These calculated values have been blurred a little, so none is exact.

Within approximate hybrid DFT (HSE06), the interfacial segregation energy relative to bulk GaSb for interfacial Ga-site Cd in the InAs/GaSb(001) heterostructure (1.33×10¹⁴ per cm²) comes to about -0.04 eV.
With the approximate DFT (r2SCAN) functional, the interfacial segregation energy relative to bulk In0.25Ga0.75N for S in place of N at the interface of In0.25Ga0.75N on GaN(0001) (0.95×10¹⁴ per cm²) works out to about -0.16 eV.
The value we adopt for the approximate DFT (r2SCAN) interfacial segregation energy relative to bulk GaAs of the Al0.5Ga0.5As/GaAs(001) heterojunction with an interfacial F interstitial (1.56×10¹⁴ per cm²) is about -0.9 eV.
Our approximate DFT (r2SCAN) estimate of the interfacial segregation energy relative to bulk InP for the Be-for-Al or Be-for-In substitution at the heterointerface of In0.5Al0.5As on (001)-oriented InP (0.72×10¹⁴ per cm²) is -0.06 eV.
